# A fitted model's guesses for possibly hypothetical materials (not simulated directly)

ML-r²SCAN+U+rVV10 run on Fr3KNiMo3Cl21 [R3], (21-31) surface, from the bulk band edges finished: ionization energy = 6.78 eV
ML-r²SCAN with HSE06 band edges run on Pt in contact with H-terminated diamond(001) (remark: this method failed a lab check) finished: electron barrier = 4.91 eV